Surrogate-model predictions

- Si3N4, interstitial S atom carrying total charge +2, β-phase: ML-predicted r2SCAN migration barrier 0.66 eV
- monoclinic HfO2, first-neighbour pair formed by a single O vacancy and an interstitial Be atom: surrogate HSE06 binding energy (positive if they attract) (between neutral defects) 1.1 eV